Surrogate-model predictions

The Cr_i-Na_i pair in m-HfO2 was studied in surrogate HSE06 (remark: shallow levels aren't counted), where its +2/+1 thermodynamic level (from VBM) equals 3.46 eV. Within ML-predicted HSE06, the As_O-Lu_In complex in bixbyite In2O3 (remark: shallow levels aren't counted) is found to have a ε(0/-1) above the valence band maximum of 2.11 eV. Within surrogate HSE06, As on O's site next to Re on Sn's site in α-SnO (remark: shallow levels aren't counted) is found to have a position of the +2/+1 level above the VBM of 0.48 eV. Within surrogate HSE06, the nearest-neighbour pair of a single Li atom replacing B and the V_N defect in hexagonal BN (remark: shallow levels aren't counted) is found to have a thermodynamic +1/0 level above the valence band of 0.97 eV. Within surrogate HSE06, B on C's site next to interstitial H in diamond (C) (remark: shallow levels aren't counted) is found to have a ε(0/-1) referenced to the valence band edge of 3.82 eV. Li at an In site paired with W in place of one In atom in crystalline InGaZnO4, with Ga and Zn ordered in rows was studied in ML-HSE06 (remark: shallow levels aren't counted), where its energy of the +1/0 transition above the valence band top equals 2.75 eV. Within ML-HSE06, Ta on Y's site next to interstitial K in cubic Y2O3 in Ia-3 (remark: shallow levels aren't counted) is found to have a +2/+1 level, VBM-referenced of 4.51 eV. Within ML-HSE06, C on Si's site next to Cd on Si's site in α-quartz SiO2 in P3221 (remark: shallow levels aren't counted) is found to have a location of ε(0/-1) above the valence band edge of 1.98 eV. The Ta_B substitutional defect adjacent to the H_i defect in cubic BAs in F-43m was studied in ML-estimated HSE06 (remark: shallow levels aren't counted), where its 0/-1 level, VBM-referenced equals 1.82 eV. Re on the W site beside Ca on the W site in 2H-WSe2 was studied in estimated HSE06 (remark: shallow levels aren't counted), where its (-2/-3) level measured from the valence band maximum equals 1.44 eV. Within ML-HSE06, F on O's site next to interstitial Cu in monoclinic ZrO2 (remark: shallow levels aren't counted) is found to have a ε(0/-1) − E_V of 5.16 eV. The nearest-neighbour pair of substitutional As on the O site and Al occupying one Mg site in rock-salt MgO was studied in estimated HSE06 (remark: shallow levels aren't counted), where its +1/0 thermodynamic level (from VBM) equals 2.48 eV.